We used a machine-learned model to estimate what the named method would give for every value below; these are not calculations or measurements. Some random noise has been added.

ML-predicted DFT-HSE06 total neutral-cluster binding energy for a vacant site bordered by two Ga and two Te in substitutional positions in germanium: 5.9 eV.
Next is a complex of hydrogen on the germanium site and selenium on the germanium site (H_Ge–Se_Ge) in zinc-blende Si0.5Ge0.5 (#216, an ordered alloy), where ML-predicted DFT-HSE06 puts the association energy (positive if bound) for neutral defects at 2.1 eV.
Our ML-predicted DFT-HSE06 estimate of the binding energy (positive if they attract) (between neutral defects) for interstitial Zn neighboring Au at the Si position (Znᵢ–Au(Si)) in zinc-blende Si₀.₅Ge₀.₅ (ordered alloy phase) is 1.96 eV.
The ML-predicted DFT-HSE06 data give the Eb (energy cost of separating the pair) for neutral defects for the Co(Ge)–Ptᵢ center in zinc-blende SiGe (F4̄3m, ordered alloy) as 1.8 eV.
The ML-predicted DFT-HSE06 value of the E_bind (positive means attraction) for neutral defects for the complex formed by a Pd substitutional and a Cu substitutional (PdGe–CuGe) in diamond-cubic Ge (Fd-3m) is about 0.2 eV.
Applied to Re$_{\mathrm{Si}}$–Sn$_{\mathrm{Si}}$ in zinc-blende SiGe (an ordered alloy), ML-predicted DFT-HSE06 gives the binding energy of the complex (neutral defects, energy cost of separating the pair) as 0.01 eV.
For a system consisting of substitutional aluminum on the germanium site adjacent to an aluminum interstitial defect in zinc-blende SiGe (ordered alloy), the ML-predicted DFT-HSE06 Eb (positive = bound) for neutral defects is 1.7 eV.
Based on ML-predicted DFT-HSE06, the binding energy (energy released on pairing) for neutral pair from neutral constituents for Ge-site Co adjacent to a vanadium interstitial defect in zinc-blende Si0.5Ge0.5 (alloy in an ordered configuration) is estimated at 2.4 eV.
Question: For Ba on Ge's site next to interstitial Na in zinc-blende SiGe (F-43m, an ordered alloy), what is the binding energy of the complex (positive = bound) for neutral defects in ML-predicted DFT-HSE06? Answer: 2.16 eV.
This section concerns a defect pair of manganese in an interstitial position and a barium substitutional (Mn_i–Ba_Si) in diamond cubic silicon, whose binding energy (positive if they attract) (between neutral defects) in ML-predicted DFT-HSE06 is 2.2 eV.
Note on the Se4V complex in Si-I with a single boron interstitial attached: interstitial detachment energy (cost of moving the added interstitial far from the cluster, all species neutral) with ML-predicted DFT-HSE06 is about 2.8 eV.
What does ML-predicted DFT-HSE06 give for the binding energy E_b (> 0 is attractive) for neutral pair from neutral constituents of C on Si's site next to interstitial Cr in diamond cubic Si (Fd-3m)? about 0.37 eV.
In the ML-predicted DFT-HSE06 description of a Fe–Mg defect pair (Fe_i–Mg_Ge) in Ge, the binding energy E_b (> 0 is attractive) for neutral pair from neutral constituents is 1.4 eV.
Question: For O on Si's site next to S on Si's site in diamond cubic Si (Fd-3m), what is the association energy (positive if bound) for neutral pair from neutral constituents in ML-predicted DFT-HSE06? Answer: 2.5 eV.
